Estimated by a model fitted to DFT

orthorhombic BaPd(010)/cubic BaMoO3(100) interface / ML-predicted r²SCAN+rVV10 / separation work 1.22 J m⁻²